Surrogate-model predictions

A complex of Bi in place of one Ge atom and N in place of one Ge atom in germanium was studied in estimated HSE06, where its pair binding energy for a Fermi level at the conduction band's bottom equals 1.32 eV.
The Ca_Zn-N_i complex in wurtzite ZnO (space group P63mc) was studied in ML-estimated HSE06, where its binding energy of the neutral pair equals 0.29 eV.
The nearest-neighbour configuration of the Re-on-In substitution and substitutional Ga on the In site in bixbyite In2O3 (space group Ia-3) was studied in ML-predicted HSE06, where its binding energy when E_F lies at mid-gap equals 0.22 eV.
A complex of Nb in place of one Al atom and a N_i interstitial in wurtzite AlN was studied in ML-predicted HSE06, where its stabilization energy of the pair in Nb_Al(0) + N_i(-1) → Nb_Al–N_i(-1) equals 1.99 eV.
Within ML-HSE06, the 1NN complex of a single Cu atom replacing Si with As substituting for Si in α-quartz SiO2 is found to have a fixed-charge binding energy for As_Si(-1) + Cu_Si(-3) → As_Si–Cu_Si(-4) of -1.32 eV.
The Na-on-Zn substitution paired with Na occupying one Zn site at nearest-neighbour distance in zinc-blende ZnS was studied in ML-estimated HSE06, where its binding energy (positive if they attract) (Fermi level at mid-gap) equals -0.48 eV.
Within surrogate HSE06, interstitial nickel beside a Fe_Ga substitution in β-Ga2O3 is found to have a binding energy for all-neutral constituents of 0.43 eV.
A nearest-neighbor pair of a germanium atom occupying a silicon site and germanium at a carbon site in 3C-SiC was studied in ML-estimated HSE06, where its binding energy (positive if they attract) (Ge_C(0) + Ge_Si(0) → Ge_C–Ge_Si(0)) equals -0.13 eV.
A nearest-neighbor pair of Y on the Zr site and a Ba atom occupying a Zr site in monoclinic ZrO2 was studied in estimated HSE06, where its binding energy of the complex formed via Ba_Zr(-2) + Y_Zr(-1) → Ba_Zr–Y_Zr(-3) equals -0.25 eV.
The first-neighbour pair formed by Fe occupying one Hf site and Si at a site normally held by Hf in monoclinic HfO2 was studied in estimated HSE06, where its neutral-state association energy equals 0.38 eV.
Within estimated HSE06, the Cu_i-O_i pair in silicon is found to have a binding energy (Fermi level at the valence band's top) of 0.28 eV.
Within ML-estimated HSE06, Te on N's site next to interstitial F in wurtzite GaN (space group P63mc) is found to have a binding energy of the pair in charge state 0 of 0.88 eV.